Machine-learning estimates, not calculations

Compound & Functional & Remark & Result \\
\hline
Pm-3m HoMg(100)/P63/mmc Re(10-11) interface & ML-r2SCAN+rVV10 & - & work per unit area to separate the interface into two free surfaces 3.7 J m⁻² \\
P4/mbm RbAlF4(001) on R-3m Ba2NF(10-14) & ML-r2SCAN+rVV10 & - & work per unit area to separate the interface into two free surfaces 0.2 J m⁻² \\
Cmcm ZrSi2(010)/Pnma Ru2Si(010) interface & ML-r2SCAN+rVV10 & - & work per unit area to separate the interface into two free surfaces 4.5 J m⁻² \\
Fd-3m Fe3O4(100)/Pbam PbZrO3(001) interface & ML-r2SCAN+rVV10 & this method failed a lab check: work of separation & work per unit area to separate the interface into two free surfaces 2 J m⁻² \\
Al(111) on Li2O(110) (antifluorite structure) & ML-r2SCAN+rVV10 & this method failed a lab check: a work of adhesion's change between two substrates & reversible work per unit area to separate the interface into two free surfaces 1.4 J m⁻² \\
P63/mmc NbSe2(0001)/R-3m TlBiTe2(0001) interface & ML-r2SCAN+rVV10 & this method failed a lab check: work of separation & work per unit area to separate the interface into two free surfaces 0.4 J m⁻² \\
Pbcn FeAl3Si2(001)/Im-3m Cs(100) interface & ML-r2SCAN+rVV10 & - & work per unit area to separate the interface into two free surfaces 1.1 J m⁻² \\
Pnma HfSi(110)/F-43m ZnS(110) interface & ML-r2SCAN+rVV10 & this method failed a lab check: work of separation & work per unit area to separate the interface into two free surfaces 1.4 J m⁻² \\
R-3c Ga2O3(01-12)/Pnma LaRhO3(110) interface & ML-r2SCAN+rVV10 & - & work per unit area to separate the interface into two free surfaces 2.1 J m⁻² \\
Fm-3m MgO(100) on P-3m1 Mg3Nb6O11(0001) & ML-r2SCAN+rVV10 & - & work per unit area to separate the interface into two free surfaces 0.9 J m⁻² \\
P63/mmc Sc2O2S(0001) on R3m Sb2TeSe2(0001) & ML-r2SCAN+rVV10 & - & work per unit area to separate the interface into two free surfaces 0.3 J m⁻² \\
R-3m Bi(0001)/P6422 TaSi2(10-10) interface & ML-r2SCAN+rVV10 & - & work per unit area to separate the interface into two free surfaces 1.1 J m⁻² \\
P42/n Hf3Ge(100)/Fm-3m Th(100) interface & ML-r2SCAN+rVV10 & - & work per unit area to separate the interface into two free surfaces 2.7 J m⁻² \\
Pm-3m TmMg(100)/P63/mmc Re(10-10) interface & ML-r2SCAN+rVV10 & - & work per unit area to separate the interface into two free surfaces 3.6 J m⁻² \\
Pm-3m RuAl(111)/P63mc Ru7B3(0001) interface & ML-r2SCAN+rVV10 & - & work per unit area to separate the interface into two free surfaces 4.7 J m⁻² \\
P6/mmm SrPd5(11-21)/Cmcm CaTi2O4(010) interface & ML-r2SCAN+rVV10 & - & work per unit area to separate the interface into two free surfaces 2.5 J m⁻² \\
P63/mmc Ti2GaC(0001)/Imma BaAg2(121) interface & ML-r2SCAN+rVV10 & - & work per unit area to separate the interface into two free surfaces 2.2 J m⁻² \\
P63/mmc Ti2GaC(0001) on P63/mmc Tm(10-11) & ML-r2SCAN+rVV10 & - & work per unit area to separate the interface into two free surfaces 3.4 J m⁻² \\
I4/mmm Gd2BiO2(101) on P63/mmc TiSe(10-10) & ML-r2SCAN+rVV10 & - & work per unit area to separate the interface into two free surfaces 1 J m⁻² \\
P-3m1 SrZn2As2(0001)/P-3m1 CaCd2P2(0001) interface & ML-r2SCAN+rVV10 & - & work per unit area to separate the interface into two free surfaces 1.3 J m⁻² \\
Cmcm CaTi2O4(021)/P63/mmc Nb2AlC(0001) interface & ML-r2SCAN+rVV10 & - & work per unit area to separate the interface into two free surfaces 3.6 J m⁻² \\
P63mc MoN(11-20)/P6/mmm BaAg5(11-21) interface & ML-r2SCAN+rVV10 & - & work per unit area to separate the interface into two free surfaces 2.2 J m⁻² \\
P4/nmm BaHCl(001)/Fm-3m Rb2SnCl6(100) interface & ML-r2SCAN+rVV10 & - & work per unit area to separate the interface into two free surfaces 0.1 J m⁻² \\
P63/mmc Ru(0001) on P4/mmm CoPt(001) & ML-r2SCAN+rVV10 & - & work per unit area to separate the interface into two free surfaces 4.9 J m⁻² \\